Estimates from a network trained on simulations for real and hypothetical materials:

ML-r2SCAN shifted to the HSE06 gap run on Ba3Ga2WO9 (P-3m1) finished: optical birefringence (λ → ∞) = 0.0069
ML-r2SCAN+rVV10 run on Mg2ZnTe3 (Imm2) finished: V/N = 31.6 Å3/atom